Surrogate-model predictions

Calculations on Al on Hf's site next to interstitial Cu in monoclinic HfO2 [P21/c] with surrogate HSE06 yield a pair binding energy ((Al_Hf-Cuᵢ)[+2] from Al_Hf[0] + Cuᵢ[+2], energy cost of separating the pair) of 1.5 eV.